Calculated results with some random noise added

{"compound": "wurtzite GaN", "space_group": "P63mc", "system": "C_N-Ca_Ga complex", "method": "approximate HSE06", "remark": "C_N–Ca_Ga(+4) may not be converged", "transition level above valence band (+4/+2) [eV]": 0.58}